Estimates for ideal, clean interfaces

estimated r2SCAN+rVV10 gives γ′-Cu₃Al (001) on an orthorhombic IrSi (101) substrate a work of separation (WoS) of 3.04 J/m2.

estimated r2SCAN+rVV10 gives RuAl (110) on pseudobrookite-type Ta₃N₅ (110) (remark: this method failed its lab check) an interfacial cleavage energy of 2.32 J/m2.

estimated r2SCAN+rVV10 predicts that cubic Mg₂Ge (110) on a monoclinic Ga₂Se₃ (010) substrate has a work of separation (WoS) of 0.96 J/m2.

estimated r2SCAN+rVV10 predicts that Fm-3m LaMg3(100) on C2/m TaTe2(20-1) has a work of separation (WoS) of 1.48 J/m2.

estimated r2SCAN+rVV10 gives L10 NbIr (110) on a hexagonal Ru₇B₃ (10-10) substrate a work of separation (WoS) of 5.18 J/m2.

estimated r2SCAN+rVV10 predicts that hexagonal Mo₂GaC (0001) on a hexagonal MoTe₂ (0001) substrate (remark: this method failed a lab check: work of separation) has a work of separation (WoS) of 1.96 J/m2.

estimated r2SCAN+rVV10 predicts that trigonal Ta₂C (01-11) on a hexagonal Cr₂AlC (10-10) substrate has a work of separation (WoS) of 2.75 J/m2.

estimated r2SCAN+rVV10 predicts that Fm-3m Ni(110) on P41212 SiO2(100) (remark: this method failed a lab check: work of separation) has a work of separation (WoS) of 2.54 J/m2.

estimated r2SCAN+rVV10 predicts that cubic Ir (111) on a trigonal HfTe₂ (0001) substrate has a work of separation (WoS) of 1.16 J/m2.

estimated r2SCAN+rVV10 gives P63/mmc Nb2GaC(0001) on P63mc ZnO(10-10) (remark: this method failed a lab check: work of separation) a work of separation (WoS) of 3.22 J/m2.

estimated r2SCAN+rVV10 gives P63mc InN(11-20) on Fm-3m CrN(100) a work of separation (WoS) of 1.68 J/m2.

estimated r2SCAN+rVV10 predicts that tetragonal PaAs₂ (001) on an orthorhombic Bi₂TeO₅ (100) substrate (remark: this method failed a lab check: work of separation) has a work of separation (WoS) of 1 J/m2.

estimated r2SCAN+rVV10 predicts that hexagonal MoC (10-10) on a cubic Li₂Te (110) substrate (remark: this method failed a lab check: work of separation) has a work of separation (WoS) of 0.89 J/m2.

estimated r2SCAN+rVV10 gives α-Pt₂Si (112) on a cubic Fe (100) substrate a work of separation (WoS) of 3.68 J/m2.

estimated r2SCAN+rVV10 gives hexagonal Ru (0001) on a cubic ScSe (100) substrate a work of separation (WoS) of 2.34 J/m2.

estimated r2SCAN+rVV10 gives Pm-3m ScRh3(110) on R-3c LaAlO3(11-20) (remark: this method failed a lab check: work of separation) a work of separation (WoS) of 1.87 J/m2.